Surrogate-model predictions

surrogate r²SCAN+rVV10 predicts that the TeO2(101)/Ni(111) interface (remark: this method failed a lab check: a work of adhesion's change between two substrates) has a work of separation of 1.36 J/m².
surrogate r²SCAN+rVV10 gives the HfW2(111)/Li2Te(110) interface (remark: this method failed a lab check: work of separation) a work of separation of 1.44 J/m².
surrogate r²SCAN+rVV10 gives the ZnGeN2(010)/AlInN2(010) [wurtzite (10-10)] interface a work of separation of 2.22 J/m².
surrogate r²SCAN+rVV10 predicts that the ZrTe3(001)/CuInSe2(110) interface (remark: this method failed a lab check: work of separation) has a work of separation of 0.38 J/m².
surrogate r²SCAN+rVV10 predicts that the LuIr2(100)/Au(111) interface has a work of separation of 2.98 J/m².
surrogate r²SCAN+rVV10 predicts that V(110) on Y2SiO5(001) (X2 oxyorthosilicate structure) (remark: this method failed a lab check: a work of adhesion's change between two substrates) has a work of separation of 1.54 J/m².
surrogate r²SCAN+rVV10 predicts that Im-3m Cs(110) on Pnma Nb2C(100) has a work of separation of 0.76 J/m².
surrogate r²SCAN+rVV10 gives the δ-NbN(100)/MnPS3(001) interface (remark: this method failed a lab check: work of separation) a work of separation of 0.92 J/m².
surrogate r²SCAN+rVV10 predicts that the TaB(111)/monoclinic Al2O3(100) interface (remark: this method failed a lab check: work of separation) has a work of separation of 1.2 J/m².
surrogate r²SCAN+rVV10 gives Cmcm YSi(010) on P63/mmc Er(0001) a work of separation of 1.97 J/m².
surrogate r²SCAN+rVV10 predicts that the TaS2(0001)/Sr3P4(010) interface (remark: this method failed a lab check: work of separation) has a work of separation of 1.04 J/m².
surrogate r²SCAN+rVV10 predicts that P63/mmc TiSe(10-10) on Fd-3m Si(111) (remark: this method failed a lab check: work of separation) has a work of separation of 1.55 J/m².
surrogate r²SCAN+rVV10 predicts that the rutile-type GeO2(101)/AgMg(110) interface (remark: this method failed a lab check: a work of adhesion's change between two substrates) has a work of separation of 2.67 J/m².
surrogate r²SCAN+rVV10 gives the SrNb4O6(001)/ThTe(100) interface a work of separation of 2.5 J/m².
surrogate r²SCAN+rVV10 gives the Sb2AsS2(20-1)/SiGe(110) interface a work of separation of 0.87 J/m².
surrogate r²SCAN+rVV10 predicts that the Hf5Ge3(0001)/CeO2(111) interface (remark: this method failed a lab check: work of separation) has a work of separation of 2.73 J/m².
surrogate r²SCAN+rVV10 predicts that the SrMg(110)/NbTe2(20-1) interface has a work of separation of 1.41 J/m².
surrogate r²SCAN+rVV10 gives the LaNi2(100)/HfSi2(001) interface a work of separation of 3.08 J/m².
surrogate r²SCAN+rVV10 gives Fm-3m Ca(110) on Pnma NdBO3(011) (remark: this method failed a lab check: work of separation) a work of separation of 1.43 J/m².
surrogate r²SCAN+rVV10 gives the TbMg(110)/CrB4(100) interface a work of separation of 3.86 J/m².
surrogate r²SCAN+rVV10 predicts that Fm-3m TaC(100) on R-3m LaCuO2(01-12) (remark: this method failed a lab check: work of separation) has a work of separation of 1.3 J/m².
surrogate r²SCAN+rVV10 gives the Sr3SiO(010)/RbBr(100) interface a work of separation of 0.42 J/m².
surrogate r²SCAN+rVV10 predicts that the Co2Si(101)/cubic C(110) interface (remark: this method failed a lab check: work of separation) has a work of separation of 4.87 J/m².
surrogate r²SCAN+rVV10 gives the BaAgP(10-10)/cubic C(100) interface a work of separation of 1.53 J/m².